Surrogate-model predictions for possibly hypothetical materials

| Crystal | Method | Remark | Result |
|---|---|---|---|
| C2/m HgCdO2(11-1) on Fd-3m ZnCr2O4(100) | ML-r²SCAN+rVV10 with HSE06 band edges | - | valence band offset (HgCdO2 relative to ZnCr2O4) 0.01 eV |
| potassium tetrafluoroaluminate (001)/hafnium oxide (001) [Pbca] interface, coincidence cell 2 | ML-r²SCAN+rVV10 with HSE06 band edges | - | valence band offset (KAlF4 relative to HfO2) 1.05 eV |
| Fm-3m SrSe(100) on P63/mmc WSe2(0001) | ML-r²SCAN+rVV10 with HSE06 band edges | - | valence band offset (SrSe relative to WSe2) 0.07 eV |
| Pmmn CrSBr(001) on P31c Si3N4(10-10) | ML-r²SCAN+rVV10 with HSE06 band edges | - | valence band offset (CrSBr relative to Si3N4) -0.56 eV |
| Cu2HgGeS4(001)/cuprous chromite (1-102) interface | ML-r²SCAN+rVV10 with HSE06 band edges | - | valence band offset (Cu2HgGeS4 relative to CuCrO2) 0.42 eV |
| C2/c Bi2Se3O10(110) on R-3c Ga2O3(01-12) | ML-r²SCAN+rVV10 with HSE06 band edges | - | valence band offset (Bi2Se3O10 relative to Ga2O3) 0.08 eV |
| I4mm BaSrTi2O6(110) [perovskite (100)] on I41/amd ZrSiO4(100) | ML-r²SCAN+rVV10 with HSE06 band edges | - | valence band offset (BaSrTi2O6 relative to ZrSiO4) 1.04 eV |
| magnesium boron nitride (10-10)/strontium tungstate (101) interface, coincidence cell 2 | ML-r²SCAN+rVV10 with HSE06 band edges | - | valence band offset (Mg3BN3 relative to SrWO4) 3.22 eV |
| magnesium silicon nitride (010)/In6WO12(0001) interface | ML-r²SCAN+rVV10 with HSE06 band edges | - | valence band offset (MgSiN2 relative to In6WO12) 1.45 eV |
| monoclinic hafnium oxide (10-1)/rubidium azide (101) interface, coincidence cell 2 | ML-r²SCAN+rVV10 with HSE06 band edges | - | valence band offset (HfO2 relative to RbN3) -0.24 eV |
| RbSmO2(0001)/4H silicon carbide (11-20) interface | ML-r²SCAN+rVV10 with HSE06 band edges | 4f levels left out | valence band offset (RbSmO2 relative to SiC) 1.47 eV |
| Fm-3m CaS(100) on Pnma K2SO4(010) | ML-r²SCAN+rVV10 with HSE06 band edges | - | valence band offset (CaS relative to K2SO4) 3.03 eV |